{"formula": "a-Nb0.9Al0.1O2.4/GaN", "xc": "ML-r²SCAN with hybrid band edges", "remark": "a learned potential made the glass; this method failed a lab check", "electron barrier height [eV]": 0.83}